Calculated results with some random noise added

With approximate HSE06, we obtain for Al substituting for Hf adjacent to an extra H atom between lattice sites in polar orthorhombic HfO2 a (0/-2) level measured from the valence band maximum of 4.29 eV.